Machine-learning estimates, not calculations

| Crystal | Space group | System | Method | Result |
|---|---|---|---|---|
| diamond cubic Si | Fd-3m | Cl atom at an interstitial site paired with a Fe atom at an interstitial site | ML-HSE06 | binding energy (positive if they attract) (Cl_i(+1) + Fe_i(0) → Cl_i–Fe_i(+1)) 0.61 eV |
| wurtzite AlN | P63mc | Y_Al substitutional defect immediately neighbouring P occupying one N site | ML-HSE06 | pair binding energy at total charge +4 1.19 eV |